Estimates for ideal, clean interfaces

ML-estimated r2SCAN+rVV10 gives Ta4AlC3(0001) on Co2MnGe(110) a work of separation of 4.74 J/m2. ML-estimated r2SCAN+rVV10 gives CoB(001) on Si(111) (remark: this method failed a lab check: work of separation) a work of separation of 3.53 J/m2. ML-estimated r2SCAN+rVV10 gives P-3m1 MgBr2(0001) on Cmcm La3TaO7(110) a work of separation of 0.29 J/m2. ML-estimated r2SCAN+rVV10 gives ScGe(001) on Cu3Al(100) a work of separation of 2.13 J/m2. ML-estimated r2SCAN+rVV10 predicts that Pm-3m SmRh(110) on Pm-3m VTc(110) has a work of separation of 3.68 J/m2. ML-estimated r2SCAN+rVV10 predicts that Fm-3m LiBr(100) on Pa-3 PtP2(100) has a work of separation of 0.53 J/m2. ML-estimated r2SCAN+rVV10 gives Li2AgSb(110) on SrSnO3(001) a work of separation of 1.18 J/m2. ML-estimated r2SCAN+rVV10 predicts that Pm(0001) on Os(10-10) has a work of separation of 4.1 J/m2. ML-estimated r2SCAN+rVV10 gives Fe(110) on BaZnF4(010) (remark: this method failed a lab check: work of separation) a work of separation of 0.64 J/m2. ML-estimated r2SCAN+rVV10 gives CoPt(001) on V(100) a work of separation of 4.8 J/m2. ML-estimated r2SCAN+rVV10 gives Mo2C(111) on TaAs(001) a work of separation of 5.07 J/m2. ML-estimated r2SCAN+rVV10 gives NbRu(101) on LaZn5(11-21) a work of separation of 3.22 J/m2.